| Crystal | Functional | Interface energy [J/m²] |
|---|---|---|
| ErAu2/ZnO(0001) stack | ML-r2SCAN meta-GGA | -2.16 |
| NbSn2/AlN(0001) stack | ML-r2SCAN meta-GGA | 2.03 |
| Ca2N/CdSe(10-10) stack | ML-r2SCAN meta-GGA | -2.03 |
| Mo3Si on AlGaN2(000-1) | ML-r2SCAN meta-GGA | 1.69 |
| TiAl/6H-SiC(000-1) stack | ML-r2SCAN meta-GGA | 0.66 |
| RuGa/Ge(100) stack | ML-r2SCAN meta-GGA | 0.71 |
| Zr5Si3/diamond(111) stack | ML-r2SCAN meta-GGA | 3.19 |
| YZn12 on CdSe(0001) | ML-r2SCAN meta-GGA | 0.08 |
| VPt2/GaAs(110) stack | ML-r2SCAN meta-GGA | 0.84 |
| ScAl3/ZnTe(001) stack | ML-r2SCAN meta-GGA | 0.49 |
| AuZn/Si(100) stack, with Er segregation | ML-r2SCAN meta-GGA | 0.41 |
| Ca5Si3/GaN(0001) stack | ML-r2SCAN meta-GGA | 0.87 |